Surrogate-model predictions

| Crystal | Space group | System | Method | Remark | Result |
|---|---|---|---|---|---|
| indium gallium zinc oxide | P2/m, no. 10 | Zn on the O site paired with the Na interstitial, an ordered alloy | ML-predicted HSE06 | - | binding energy of the complex (> 0 is attractive) for E_F at the CBM 1.19 eV |
| diamond cubic elemental silicon | - | Te at a substitutional site paired with the Li interstitial | ML-predicted HSE06 | - | binding energy of the complex (> 0 is attractive) for E_F at the VBM -0.74 eV |
| monoclinic hafnium dioxide | - | native O interstitial paired with the vanadium interstitial | estimated HSE06 | - | binding energy of the complex (> 0 is attractive) for Oᵢ⁻² + vanadiumᵢ⁺¹ → (Oᵢ-vanadiumᵢ)⁻¹ 0.94 eV |
| ordered Hf₀.₅Zr₀.₅O₂ | Pc, no. 7 | substitutional In on the Hf site paired with substitutional Si on the Hf site, an ordered alloy | surrogate HSE06 | shallow levels aren't counted | E_c − ε(+2/+1) 5.15 eV |
| wurtzite aluminium nitride | P6₃mc, no. 186 | substitutional Nb on the Al site paired with substitutional Se on the N site | ML-HSE06 | shallow levels aren't counted | ε(+3/+2) − E_v 2.24 eV |
| 3C-SiC | F-43m | Al on C's site next to Al on Si's site | surrogate HSE06 | - | binding energy of the complex (> 0 is attractive) for E_F at the CBM -0.61 eV |
| tetragonal zirconium oxide | - | Al interstitial migration, singly positive | estimated r2SCAN | - | migration barrier 1.7 eV |
| cubic yttrium(III) oxide | Ia-3, no. 206 | substitutional Cl on the O site paired with a missing O atom | estimated HSE06 | - | binding energy of the complex (> 0 is attractive) for Cl(O)⁺¹ + v(O)⁰ → (Cl(O)-v(O))⁺¹ 0.23 eV |
| BeO | P63mc | W migration by the interstitial mechanism, wurtzite, charge 0 | estimated r2SCAN | - | migration barrier 2 eV |
| α-Al2O3 | R-3c | Ba on Al's site next to Sb on Al's site | ML-HSE06 | - | binding energy of the complex (> 0 is attractive) for neutral defects 3.66 eV |
| beta-trisilicon tetranitride | - | substitutional P on the N site paired with substitutional Zr on the Si site | estimated HSE06 | shallow levels aren't counted | ε(-1/-2) − E_v 4.7 eV |
| zirconium(IV) silicate | I4₁/amd, no. 141 | substitutional Cl on the O site paired with substitutional Y on the Zr site | ML-HSE06 | - | binding energy of the complex (> 0 is attractive) for Cl(O)⁻¹ + Y(Zr)⁻¹ → (Cl(O)-Y(Zr))⁻² -0.07 eV |
| α-gallium mononitride | - | N on the Ga site paired with the Be interstitial | ML-predicted HSE06 | - | binding energy of the complex (> 0 is attractive) for N(Ga)⁻¹ + Beᵢ⁺² → (N(Ga)-Beᵢ)⁺¹ 3.43 eV |
| α-quartz SiO2 | P3221 | Nb on Si's site next to interstitial K | ML-estimated HSE06 | shallow levels aren't counted | E_c − ε(0/-1) 0.45 eV |
| wurtzite zinc monoxide | - | substitutional C on the O site paired with the Fe interstitial | ML-HSE06 | - | binding energy of the complex (> 0 is attractive) for C(O)⁻¹ + Feᵢ⁺¹ → (C(O)-Feᵢ)⁰ 1.62 eV |
| bixbyite indium sesquioxide | - | In-vacancy-assisted migration of In-site Re, singly negative | ML-predicted HSE06 | - | migration barrier 3.41 eV |
| quartz-type germanium oxide | - | substitutional C on the O site paired with a missing O atom | ML-predicted HSE06 | shallow levels aren't counted | ε(0/-1) − E_v 4.35 eV |
| zinc-blende gallium(III) antimonide | - | vanadium interstitial migration, doubly positive | ML-predicted r2SCAN | - | migration barrier 1.17 eV |
| diamond-cubic Ge | Fd-3m | Bi on Ge's site next to Fe on Ge's site | estimated HSE06 | - | binding energy of the complex (> 0 is attractive) for E_F at the CBM 0.22 eV |
| hexagonal lanthanum(III) oxide | - | Si interstitial migration, doubly positive | estimated r2SCAN | - | migration barrier 1.66 eV |
| β-Ga2O3 | C2/m | interstitial Fe next to interstitial H | surrogate HSE06 | shallow levels aren't counted | ε(+3/+2) − E_v 1.75 eV |
| magnesium monoxide | Fm-3m, no. 225 | substitutional Ge on the Mg site paired with substitutional S on the O site | ML-predicted HSE06 | - | binding energy of the complex (> 0 is attractive) for Ge(Mg)⁻¹ + S(O)⁰ → (Ge(Mg)-S(O))⁻¹ 0.83 eV |
| diamond-cubic carbon | - | Cu interstitial migration, singly negative | ML-predicted r2SCAN | - | migration barrier 1.5 eV |
| cubic zinc telluride | - | substitutional W on the Zn site paired with the K interstitial | ML-estimated HSE06 | - | binding energy of the complex (> 0 is attractive) for W(Zn)⁰ + Kᵢ⁺¹ → (W(Zn)-Kᵢ)⁺¹ 0.21 eV |